Estimates for ideal, clean interfaces

{"formula": "cubic Si (111)/orthorhombic SrCO₃ (100)", "xc": "surrogate r2SCAN+rVV10", "work of separation [J/m²]": 1.12}
{"formula": "cubic BaSnO₃ (110)/cubic CoAl₂O₄ (110)", "xc": "surrogate r2SCAN+rVV10", "work of separation [J/m²]": 3.14}
{"formula": "tetragonal CdZnTe₂ (112) [zincblende (110)]/orthorhombic Sc₂S₃ (001)", "xc": "surrogate r2SCAN+rVV10", "work of separation [J/m²]": 0.43}
{"formula": "tetragonal CoPt (001)/antiperovskite Na₃OCl (100)", "xc": "surrogate r2SCAN+rVV10", "remark": "this method failed a lab check: work of separation", "work of separation [J/m²]": 1.31}
{"formula": "hexagonal NiAs (101̄0)/c-BN (110)", "xc": "surrogate r2SCAN+rVV10", "remark": "this method failed a lab check: work of separation", "work of separation [J/m²]": 0.69}
{"formula": "hexagonal MoN (101̄0)/tetragonal Hf₃Si₂ (100)", "xc": "surrogate r2SCAN+rVV10", "work of separation [J/m²]": 3.81}
{"formula": "P4/nmm CuMnAs(100) on R-3m AgInO2(11-20)", "xc": "surrogate r2SCAN+rVV10", "remark": "this method failed a lab check: work of separation", "work of separation [J/m²]": 1.84}
{"formula": "zircon-type ZrSiO₄ (100)/rhombohedral CaCN₂ (011̄2)", "xc": "surrogate r2SCAN+rVV10", "work of separation [J/m²]": 0.81}
{"formula": "orthorhombic BaAg₂ (011)/cubic CdTe (110)", "xc": "surrogate r2SCAN+rVV10", "remark": "this method failed a lab check: work of separation", "work of separation [J/m²]": 0.88}
{"formula": "Pm-3m K3AuO(110) on F-43m AlSb(110)", "xc": "surrogate r2SCAN+rVV10", "work of separation [J/m²]": 0.37}
{"formula": "I41/amd YSi2(101) on Cmcm BaPd(111)", "xc": "surrogate r2SCAN+rVV10", "work of separation [J/m²]": 1.91}
{"formula": "orthorhombic Cu₂GeTe₃ (010)/rhombohedral Ca₂AsI (101̄4)", "xc": "surrogate r2SCAN+rVV10", "remark": "this method failed a lab check: work of separation", "work of separation [J/m²]": 0.63}
{"formula": "La (001) deposited on LiTaO₃ (112̄0) (lithium niobate type)", "xc": "surrogate r2SCAN+rVV10", "remark": "this method failed a lab check: a work of adhesion's change between two substrates", "work of separation [J/m²]": 1.72}
{"formula": "F-43m GaSb(111)B on P-3m1 Ag2BaS2(0001)", "xc": "surrogate r2SCAN+rVV10", "work of separation [J/m²]": 0.96}
{"formula": "orthorhombic CsPbBr₃ (010)/rhombohedral KDyS₂ (101̄4)", "xc": "surrogate r2SCAN+rVV10", "work of separation [J/m²]": 0.63}
{"formula": "tetragonal Hf₂Ge (101)/D0a TaNi₃ (001)", "xc": "surrogate r2SCAN+rVV10", "work of separation [J/m²]": 4.09}
{"formula": "bcc Ta (110)/orthorhombic PtGe (101)", "xc": "surrogate r2SCAN+rVV10", "work of separation [J/m²]": 4.3}
{"formula": "monoclinic Nb₂Se (001)/cubic BAs (110)", "xc": "surrogate r2SCAN+rVV10", "remark": "this method failed a lab check: work of separation", "work of separation [J/m²]": 1.07}
{"formula": "CuPd(110) on Ga2O3(010) (β-gallia structure)", "xc": "surrogate r2SCAN+rVV10", "remark": "this method failed a lab check: a work of adhesion's change between two substrates", "work of separation [J/m²]": 1.87}
{"formula": "Pm-3m LaB6(111) on Fm-3m Na2O(111)", "xc": "surrogate r2SCAN+rVV10", "remark": "this method failed a lab check: work of separation", "work of separation [J/m²]": 0.56}
{"formula": "hexagonal CdSe (112̄0)/rhombohedral RbTbSe₂ (0001)", "xc": "surrogate r2SCAN+rVV10", "work of separation [J/m²]": 0.24}
{"formula": "P21/m Ta2Se3(10-1) on I4/mcm Co2B(101)", "xc": "surrogate r2SCAN+rVV10", "work of separation [J/m²]": 1.51}
{"formula": "rhombohedral Ni₃S₂ (101̄1)/tetragonal Ba₄As₂O (001)", "xc": "surrogate r2SCAN+rVV10", "remark": "this method failed a lab check: work of separation", "work of separation [J/m²]": 0.87}
{"formula": "monoclinic MoO₂ (100)/trigonal AlPO₄ (101̄0)", "xc": "surrogate r2SCAN+rVV10", "remark": "this method failed a lab check: work of separation", "work of separation [J/m²]": 1.56}
{"formula": "P63/mmc Zn(0001) on F-43m ScPdSb(110)", "xc": "surrogate r2SCAN+rVV10", "remark": "this method failed a lab check: work of separation", "work of separation [J/m²]": 1.54}
{"formula": "R-3m As(0001) on R-3c NaNO3(0001)", "xc": "surrogate r2SCAN+rVV10", "remark": "this method failed a lab check: work of separation", "work of separation [J/m²]": 0.2}
{"formula": "tetragonal MnPd (001)/B2 TbMg (100)", "xc": "surrogate r2SCAN+rVV10", "work of separation [J/m²]": 2.94}
{"formula": "Pmmn TaNi3(001) on Fm-3m Au(111)", "xc": "surrogate r2SCAN+rVV10", "work of separation [J/m²]": 3.32}
{"formula": "Zn (0001) deposited on CaF₂ (111) (fluorite type)", "xc": "surrogate r2SCAN+rVV10", "remark": "this method failed a lab check: a work of adhesion's change between two substrates", "work of separation [J/m²]": 0.38}
{"formula": "rhombohedral SbI₃ (0001)/tetragonal GeO₂ (110)", "xc": "surrogate r2SCAN+rVV10", "work of separation [J/m²]": 0.25}
{"formula": "cubic PbSe (110)/tetragonal CsAuCl₃ (112)", "xc": "surrogate r2SCAN+rVV10", "work of separation [J/m²]": 0.33}
{"formula": "orthorhombic Zr₃AlN (001)/hexagonal TaB₂ (101̄1)", "xc": "surrogate r2SCAN+rVV10", "work of separation [J/m²]": 3.24}